| Crystal | Space group | Method | Hole eff. mass [mₑ] |
|---|---|---|---|
| Cs3Au2Br11 | P21/c | ML-r2SCAN+rVV10 | 5.5 |